Estimates for ideal, clean interfaces

When a fcc silver(100)/orthorhombic osmium diphosphide (101) stack is calculated with ML-predicted r2SCAN+rVV10 (remark: this method failed a lab check: work of separation), the work of separation is 2 J/m².
We ran ML-predicted r2SCAN+rVV10 on a fcc aluminum(110)/bcc tantalum(100) stack and found that its work of separation is 3.8 J/m².
When a fcc gold(110)/hexagonal magnesium diboride (10-11) stack is calculated with ML-predicted r2SCAN+rVV10, the work of separation is 2.3 J/m².
When an orthorhombic BaPd(010)/emplectite BiCuS2(001) stack is calculated with ML-predicted r2SCAN+rVV10 (remark: this method failed a lab check: work of separation), the work of separation is 1.3 J/m².
We ran ML-predicted r2SCAN+rVV10 on a MAX-phase Ti2GaN(0001)/hexagonal Ta2AlC(0001) stack and found that its work of separation is 6 J/m².
We ran ML-predicted r2SCAN+rVV10 on an α-V2C(010)/D022 NbGa3(101) stack and found that its work of separation is 3.8 J/m².
When Fm-3m HgPo(100) on Fm-3m PbTe(100) is calculated with ML-predicted r2SCAN+rVV10 (remark: this method failed a lab check: work of separation), the work of separation is 0.8 J/m².
We ran ML-predicted r2SCAN+rVV10 on Pm-3n Mo3Si(110) on P63/mmc Tc(10-11) and found that its work of separation is 5.4 J/m².
We ran ML-predicted r2SCAN+rVV10 on a tetragonal PdHg(111)/orthorhombic indium oxyfluoride (101) stack (remark: this method failed a lab check: work of separation) and found that its work of separation is 0.9 J/m².
When Cmcm YGe(001) on P63/mmc Ta2GaC(0001) is calculated with ML-predicted r2SCAN+rVV10, the work of separation is 3.2 J/m².
We ran ML-predicted r2SCAN+rVV10 on an orthorhombic LaRh(010)/fcc platinum(111) stack and found that its work of separation is 3.5 J/m².
We ran ML-predicted r2SCAN+rVV10 on an orthorhombic copper monotelluride (001)/scheelite-type SrZnF4(001) stack (remark: this method failed a lab check: work of separation) and found that its work of separation is 0.3 J/m².
When a tetragonal tungsten disilicide (110)/hexagonal niobium gallium carbide (0001) stack is calculated with ML-predicted r2SCAN+rVV10, the work of separation is 5 J/m².
We ran ML-predicted r2SCAN+rVV10 on a hexagonal Hf5Si3(0001)/β-Ag2MoO4(111) stack (remark: this method failed a lab check: work of separation) and found that its work of separation is 2.5 J/m².
When Pm-3m TmAu(111) on R-3 CaSnO3(0001) is calculated with ML-predicted r2SCAN+rVV10 (remark: this method failed a lab check: work of separation), the work of separation is 1.7 J/m².
We ran ML-predicted r2SCAN+rVV10 on a tetragonal ditungsten boride (001)/Ruddlesden-Popper Ba2ZrS4(001) stack (remark: this method failed a lab check: work of separation) and found that its work of separation is 1.9 J/m².
We ran ML-predicted r2SCAN+rVV10 on Au(111) on Ta2O5(100) (B-type pentoxide structure) (remark: this method failed a lab check: a work of adhesion's change between two substrates) and found that its work of separation is 0.6 J/m².
When P4132 Mo3Al2C(100) on Fm-3m InTe(100) is calculated with ML-predicted r2SCAN+rVV10, the work of separation is 1.8 J/m².
When a hexagonal niobium nitride (10-10)/tetragonal digallium pentatelluride (121) stack is calculated with ML-predicted r2SCAN+rVV10 (remark: this method failed a lab check: work of separation), the work of separation is 0.6 J/m².
We ran ML-predicted r2SCAN+rVV10 on an orthorhombic scandium aluminate (100)/silica(100) (P41212) stack and found that its work of separation is 3.4 J/m².
We ran ML-predicted r2SCAN+rVV10 on an antiperovskite Ti3InN(110)/tetragonal PdHg(101) stack and found that its work of separation is 3.3 J/m².
When a tetragonal Ta4N5(001)/fcc platinum(100) stack is calculated with ML-predicted r2SCAN+rVV10, the work of separation is 3.5 J/m².
We ran ML-predicted r2SCAN+rVV10 on Pm-3m ScPt3(111) on Pm-3n V3Ge(111) and found that its work of separation is 4.1 J/m².
We ran ML-predicted r2SCAN+rVV10 on Pm-3m YAg(110) on R-3m LiPb(11-20) and found that its work of separation is 1.7 J/m².
When Fd-3m Ti2C(100) on P-62m TaN(11-20) is calculated with ML-predicted r2SCAN+rVV10, the work of separation is 3.2 J/m².
We ran ML-predicted r2SCAN+rVV10 on an orthorhombic Pd3B(001)/hexagonal hafnium(0001) stack and found that its work of separation is 4.4 J/m².
When a bcc chromium(110)/trigonal tantalum hemicarbide (01-11) stack is calculated with ML-predicted r2SCAN+rVV10, the work of separation is 4 J/m².
We ran ML-predicted r2SCAN+rVV10 on a trigonal silicon ditelluride (10-10)/monoclinic lutetium tantalate (010) stack (remark: this method failed a lab check: work of separation) and found that its work of separation is 0.3 J/m².
We ran ML-predicted r2SCAN+rVV10 on Fm-3m PbS(110) on Fm-3m SrCl2(110) and found that its work of separation is 0.4 J/m².
When Pm-3m YPd3(111) on Pm-3m BaNbO3(111) is calculated with ML-predicted r2SCAN+rVV10, the work of separation is 3.5 J/m².
We ran ML-predicted r2SCAN+rVV10 on C2/c Cu6Sn5(001) on R3c BiAlO3(11-20) (remark: this method failed a lab check: work of separation) and found that its work of separation is 1.1 J/m².
When Pmmn RuB2(110) on R-3c PrAlO3(01-12) is calculated with ML-predicted r2SCAN+rVV10 (remark: this method failed a lab check: work of separation), the work of separation is 1.5 J/m².